Learned estimates of DFT results for possibly hypothetical materials.

Formula  Symmetry  Method  Remark  Result
Bi0.31Sb0.13Te0.56 glass  -  ML-r²SCAN with HSE06's shift  a learned potential made the glass; this method failed a lab check  predicted optical gap E_opt from Tauc extrapolation 0.82 eV
potassium gallium bismuth antimonide (KGaBiSb3)  Pnma  ML-hybrid DFT (HSE06)  -  predicted band gap 0.59 eV
barium aluminum sulfide (BaAl2S4)  Pnma  ML-hybrid DFT (HSE06)  -  total (electronic + ionic) dielectric constant 9.5
PtTe(0001)/Ba3As2O8(01-12) interface  -  ML-r²SCAN+rVV10 with HSE06 band edges  this method failed a lab check  n-type Schottky barrier 3.52 eV